Approximate values from a learned model for materials that may not exist.

With ML-r2SCAN, we obtain for glassy B₃₈Fe₂₇Ni₃₅ (remark: a learned potential made the glass) an average number of nearest neighbors per atom of 11.6. With ML-r2SCAN, we obtain for cubic CeYNbSi₆ (space group Im3̄m) a density of states at the Fermi level of 0.499 per eV per atom. Calculations on trigonal Cd₂OSe (space group P3m1) with ML-r²SCAN+rVV10 and r²SCAN yield a total infrared absorption intensity of 1671 km/mol. Calculations on monoclinic C₆H₄N₄S₃ (space group P2₁/c) with ML-r²SCAN+rVV10 yield a net spin moment of 0.000 μ_B/atom. With ML-r2SCAN, we obtain for tetragonal Pt₇SnBi₂ (space group I4/mmm) an interband imaginary permittivity ε″ at 1 eV of 54.6. With ML-r²SCAN with HSE06's shift, we obtain for In₀.₅₈Ta₀.₂₄Hf₀.₁₈O₁.₈₃ glass (remark: a learned potential made the glass; this method failed a lab check) a n(633 nm) of 2.086. With ML-r²SCAN+rVV10, we obtain for Si–H glass (95 at.% Si and 5 at.% H, 2.503 g/cm3) (remark: a learned potential made the glass; the potential biases the coordination) an average number of nearest neighbors per atom of 4.0. Calculations on WNi3P4 (space group P21/m) with ML-r²SCAN+rVV10 yield a min. plasma freq. of 2.84 eV.